Estimates, from a fitted model

Columns: ML-estimated band gap [eV]; ML-estimated enthalpy of formation [eV/atom]; ML-estimated θ_D [K]; ML-estimated incompressibility [GPa]
In2GaP4Bi = 0.8, -0.22, 250, 62
B2Te3N8 = 2.4, 0.28, 230, 22.5
Cu0.78In0.49La0.51Se2 = 1.4, -1.07, 220, 54
In2ZrS5 = 1.7, -1.14, 280, 61
CoMnAsO6 = 1.5, -1.52, 580, 173
Ba3FeS4Cl0.9Na0.1 = 1.6, -2.02, 230, 41.9
Sr0.8Ba1.2TeO5 = 4.0, -2.45, 370, 99
MgN2H6Br2 = 5.6, -0.80, 290, 21.6